## monoclinic Pt2Se6Ti (No. 12), calcium substituting for platinum
ML-DD-RSH-CAM results
remark: further charges may be stable
(1+/0) defect level above the top of the valence band: 0.1 eV

## orthorhombic HgLi2O2 (No. 71), zirconium substituting for oxygen
ML-HSE06 hybrid DFT results
remark: further charges may be stable
(1+/0) defect level above the top of the valence band: 2.1 eV

## orthorhombic CdCl3Rb (No. 62), antisite cadmium on the rubidium sublattice
ML-r²SCAN+rVV10 with HSE06 band edges results
remark: further charges may be stable
(1+/0) defect level above the top of the valence band: 3.7 eV

## tetragonal AgGaMg2Te4 (No. 121), samarium substituting for magnesium
ML-r²SCAN+rVV10 with HSE06 band edges results
remark: further charges may be stable; 4f levels left out
(1+/0) defect level above the top of the valence band: 1.9 eV

## orthorhombic Ga2GeO5 (No. 44), gallium monovacancy
ML-r²SCAN with HSE06 band edges results
remark: further charges may be stable
(1+/0) defect level above the top of the valence band: 1.4 eV

## CdMoTeO6 (P-421m), N on O's site
ML-HSE06 hybrid DFT results
remark: further charges may be stable
(1+/0) defect level above the top of the valence band: 1.4 eV

## orthorhombic Ba2S4Ti (No. 62), nitrogen substituting for sulfur
ML-DD-RSH-CAM results
remark: further charges may be stable
(1+/0) defect level above the top of the valence band: 1.2 eV

## rhombohedral Be2C6MgN6O6 (No. 148), nickel substituting for magnesium
ML-HSE06 hybrid DFT results
remark: further charges may be stable
(1+/0) defect level above the top of the valence band: 0.4 eV

## orthorhombic AgGaS2 (No. 33), silicon substituting for gallium
ML-r²SCAN with HSE06 band edges results
remark: further charges may be stable
(1+/0) defect level above the top of the valence band: 2.4 eV

## W2Si3As3S4 (P-6), Sm on W's site
ML-HSE06 hybrid DFT results
remark: further charges may be stable; 4f levels left out
(1+/0) defect level above the top of the valence band: 0.1 eV

## tetragonal As2O8ScY (No. 119), arsenic self-interstitial
ML-HSE06 hybrid DFT results
remark: further charges may be stable
(1+/0) defect level above the top of the valence band: 4.1 eV

## Mg3MoN4 (Pmn21), V on Mg's site
ML-r²SCAN with HSE06 band edges results
remark: further charges may be stable
(1+/0) defect level above the top of the valence band: 3.1 eV

## orthorhombic AlGaO3 (No. 33), titanium substituting for aluminum
ML-HSE06 hybrid DFT results
remark: further charges may be stable
(1+/0) defect level above the top of the valence band: 4.1 eV

## monoclinic AlB7N8 (No. 8), niobium substituting for boron
ML-HSE06 hybrid DFT results
remark: further charges may be stable
(1+/0) defect level above the top of the valence band: 2.9 eV

## Rb2ZnH4 (Pnma), Al on Zn's site
ML-r²SCAN with HSE06 band edges results
remark: further charges may be stable
(1+/0) defect level above the top of the valence band: 4.1 eV

## monoclinic EuKS4Si (No. 4), aluminum substituting for europium
ML-DD-RSH-CAM results
remark: further charges may be stable
(1+/0) defect level above the top of the valence band: 1.4 eV